Estimates for ideal, clean interfaces

{"compound": "cubic Ni3Ge(100) on a tetragonal YB4(001) substrate", "method": "ML-predicted r2SCAN+rVV10", "work of separation [J/m²]": 5.01}
{"compound": "Pm-3m HoTl(110) on Cmcm ScSi(010)", "method": "ML-predicted r2SCAN+rVV10", "work of separation [J/m²]": 1.87}
{"compound": "cubic Th(100) on a tetragonal Pt2Si(101) substrate", "method": "ML-predicted r2SCAN+rVV10", "work of separation [J/m²]": 3.72}
{"compound": "tetragonal HfGeO4(112) on a tetragonal AgAlTe2(101) substrate", "method": "ML-predicted r2SCAN+rVV10", "work of separation [J/m²]": 0.91}